Estimates for ideal, clean interfaces

Q: What does surrogate r²SCAN+rVV10 give for Pm-3m TiRu(111) on C2/c GdNbO4(010) (remark: this method failed a lab check: work of separation)?
A: The W_sep is 1.87 J/m^2.

Q: What does surrogate r²SCAN+rVV10 give for a hcp Lu(0001)/orthorhombic Ag2SO4(001) stack (remark: this method failed a lab check: work of separation)?
A: The W_sep is 3.29 J/m^2.

Task: estimate the surrogate r²SCAN+rVV10 result for Im-3m Ta(110) on P63/mcm Hf5Ge3(10-10).
Answer: W_sep 4.64 J/m^2

Task: estimate the surrogate r²SCAN+rVV10 result for P-3m1 SnS2(0001) on F-43m CdTe(110).
Answer: W_sep 0.18 J/m^2

Task: estimate the surrogate r²SCAN+rVV10 result for Pnnm Ti2Se(100) on I41/a CaWO4(101) (remark: this method failed a lab check: work of separation).
Answer: W_sep 0.98 J/m^2

Task: estimate the surrogate r²SCAN+rVV10 result for a rock-salt GdSb(100)/TaN(11-20) [P-62m] stack.
Answer: W_sep 1.92 J/m^2

Task: estimate the surrogate r²SCAN+rVV10 result for Ba(110) on Ca-ended CaZrO3(010) (orthorhombic perovskite structure) (remark: this method failed a lab check: a work of adhesion's change between two substrates).
Answer: W_sep 0.75 J/m^2

Q: What does surrogate r²SCAN+rVV10 give for Pbcn W2C(101) on P6/mmm MgB2(10-10)?
A: The W_sep is 5.81 J/m^2.